{"compound": "Sn–Ge–As–Te glass (9 at.% Sn, 15 at.% Ge, 35 at.% As and 41 at.% Te)", "method": "ML-r²SCAN+rVV10", "remark": "a learned potential made the glass", "energy of formation ΔEf [eV/atom]": 0.05}
{"compound": "amorphous Si53Ge32B15 oxide", "method": "ML-r²SCAN+rVV10", "remark": "a learned potential made the glass", "energy of formation ΔEf [eV/atom]": -2.49}
{"compound": "Ge–Sb–Te–S glass (8 at.% Ge, 6 at.% Sb, 75 at.% Te and 11 at.% S)", "method": "ML-r²SCAN+rVV10", "remark": "a learned potential made the glass", "energy of formation ΔEf [eV/atom]": 0.06}
{"compound": "HfZrLaTiOx glass (Hf:Zr:La:Ti = 52:25:14:9)", "method": "ML-r²SCAN+rVV10", "remark": "a learned potential made the glass", "energy of formation ΔEf [eV/atom]": -3.71}
{"compound": "Ga–Sb–Te–S glass (40 at.% Ga, 4 at.% Sb, 28 at.% Te and 28 at.% S)", "method": "ML-r²SCAN+rVV10", "remark": "a learned potential made the glass", "energy of formation ΔEf [eV/atom]": -0.44}
{"compound": "Hf-Al-O-N glass (cation ratio Hf:Al = 60:40, N/(N+O) = 0.34)", "method": "ML-r²SCAN+rVV10", "remark": "a learned potential made the glass", "energy of formation ΔEf [eV/atom]": -2.82}
{"compound": "Sr–N–H glass (50 at.% Sr, 35 at.% N and 15 at.% H, density 1.820 g/cm³)", "method": "ML-r²SCAN+rVV10", "remark": "a learned potential made the glass", "energy of formation ΔEf [eV/atom]": -0.83}
{"compound": "Ge–Se–S glass (30 at.% Ge, 4 at.% Se and 66 at.% S)", "method": "ML-r²SCAN+rVV10", "remark": "a learned potential made the glass", "energy of formation ΔEf [eV/atom]": -0.23}
{"compound": "SnZnHfOx glass (Sn:Zn:Hf = 41:37:22)", "method": "ML-r²SCAN+rVV10", "remark": "a learned potential made the glass", "energy of formation ΔEf [eV/atom]": -2.19}
{"compound": "SiKPOx glass (Si:K:P = 48:40:12)", "method": "ML-r²SCAN+rVV10", "remark": "a learned potential made the glass", "energy of formation ΔEf [eV/atom]": -2.72}
{"compound": "Al-Mg-La-O-N glass (cation ratio Al:Mg:La = 45:30:25, N/(N+O) = 0.05)", "method": "ML-r²SCAN+rVV10", "remark": "a learned potential made the glass", "energy of formation ΔEf [eV/atom]": -3.17}
{"compound": "glassy Fe–Cr–Ta (44 at.% Fe, 33 at.% Cr and 23 at.% Ta)", "method": "ML-r2SCAN meta-GGA", "remark": "a learned potential made the glass", "energy of formation ΔEf [eV/atom]": 0.29}
{"compound": "As–P–Se glass (21 at.% As, 4 at.% P and 75 at.% Se)", "method": "ML-r²SCAN+rVV10", "remark": "a learned potential made the glass", "energy of formation ΔEf [eV/atom]": 0.03}
{"compound": "amorphous Zr69Nb18Ba13 oxide", "method": "ML-r²SCAN+rVV10", "remark": "a learned potential made the glass", "energy of formation ΔEf [eV/atom]": -3.49}
{"compound": "SnGaSiOx glass (Sn:Ga:Si = 39:37:24)", "method": "ML-r²SCAN+rVV10", "remark": "a learned potential made the glass", "energy of formation ΔEf [eV/atom]": -2.10}
{"compound": "amorphous As21Sb36Te43", "method": "ML-r²SCAN+rVV10", "remark": "a learned potential made the glass", "energy of formation ΔEf [eV/atom]": 0.06}
{"compound": "Si-Sr-O-N glass (cation ratio Si:Sr = 85:15, N/(N+O) = 0.64)", "method": "ML-r²SCAN+rVV10", "remark": "a learned potential made the glass", "energy of formation ΔEf [eV/atom]": -1.77}
{"compound": "Al–Se glass (3 at.% Al and 97 at.% Se)", "method": "ML-r²SCAN+rVV10", "remark": "a learned potential made the glass", "energy of formation ΔEf [eV/atom]": 0.04}
{"compound": "glassy Fe–Hf–P (81 at.% Fe, 10 at.% Hf and 9 at.% P)", "method": "ML-r2SCAN meta-GGA", "remark": "a learned potential made the glass", "energy of formation ΔEf [eV/atom]": -0.05}
{"compound": "Ga–Ge–Te–Se glass (19 at.% Ga, 33 at.% Ge, 26 at.% Te and 22 at.% Se)", "method": "ML-r²SCAN+rVV10", "remark": "a learned potential made the glass", "energy of formation ΔEf [eV/atom]": -0.17}
{"compound": "amorphous Si58B42 oxynitride with 42% N", "method": "ML-r²SCAN+rVV10", "remark": "a learned potential made the glass", "energy of formation ΔEf [eV/atom]": -1.95}
{"compound": "AlGaZrOx glass (Al:Ga:Zr = 72:19:9)", "method": "ML-r²SCAN+rVV10", "remark": "a learned potential made the glass", "energy of formation ΔEf [eV/atom]": -3.03}
{"compound": "Ge–Sb–Se–S glass (16 at.% Ge, 34 at.% Sb, 8 at.% Se and 42 at.% S)", "method": "ML-r²SCAN+rVV10", "remark": "a learned potential made the glass", "energy of formation ΔEf [eV/atom]": -0.14}
{"compound": "amorphous Ga51Ta25W24 oxide", "method": "ML-r²SCAN+rVV10", "remark": "a learned potential made the glass", "energy of formation ΔEf [eV/atom]": -2.33}